Machine-learning estimates, not calculations

Formula, Space group, System, Theory, Remark, Result
zinc-blende SiGe, -, "Na_Ge–In_Si, an ordered alloy", ML-estimated HSE06, -, complex binding energy for In_Si^-1 + Na_Ge^0 -> (In_Si–Na_Ge)^-1 (isolated defects minus complex) 0.61 eV
diamond cubic silicon, Fd-3m, Cr_i–Pt_Si, ML-HSE06, -, complex binding energy for neutral pair from neutral constituents (isolated defects minus complex) 1.62 eV
InGaZnO4 (IGZO), P2/m, "Ta_Zn–Si_In, an ordered alloy", ML-HSE06, shallow levels aren't counted, transition level (+4/+3) below Ec 0.71 eV
h-BN, P63/mmc, In on B's site next to Mg on B's site, ML-predicted HSE06, -, complex binding energy for In_B^0 + Mg_B^-1 -> (In_B–Mg_B)^-1 (isolated defects minus complex) 0.27 eV
tetragonal STO, I4/mcm, Te_O–P_O, surrogate HSE06, -, complex binding energy for P_O^-1 + Te_O^0 -> (P_O–Te_O)^-1 (isolated defects minus complex) 0.03 eV
hexagonal gallium(III) nitride, -, Hf_Ga–As_Ga, estimated HSE06, -, complex binding energy for As_Ga^+2 + Hf_Ga^+1 -> (As_Ga–Hf_Ga)^+3 (isolated defects minus complex) -0.81 eV
hexagonal lanthana, -, H_i–Mg_La, ML-predicted HSE06, shallow levels aren't counted, donor level (+1/0) below Ec 4.64 eV
alpha-quartz silicon dioxide, -, H_i–Ag_Si, ML-HSE06, shallow levels aren't counted, double acceptor level (−1/−2) above Ev 3.8 eV
2H-aluminum nitride, -, Vac_N–N_Al, estimated HSE06, -, complex binding energy for N_Al^-1 + Vac_N^+1 -> (N_Al–Vac_N)^0 (isolated defects minus complex) 3.38 eV
baddeleyite (zirconium dioxide), -, Ta_Zr–Na_Zr, ML-predicted HSE06, -, complex binding energy for Fermi level at the host's own trapped hole's level (isolated defects minus complex) -0.03 eV
beta-silicon nitride, -, Vac_Si–Mn_Si, ML-predicted HSE06, -, complex binding energy for Mn_Si^-2 + Vac_Si^-4 -> (Mn_Si–Vac_Si)^-6 (isolated defects minus complex) -2.31 eV
anatase titania, -, "diffusion of the F_O-Vac_O complex, +1 charge state", ML-predicted r2SCAN, -, migration barrier 2.34 eV